1. As24Ga13Se63 glass: ML-HSE06 hybrid DFT (remark: a learned potential made the glass) estimated E_gap (excl. tail states) 2.07 eV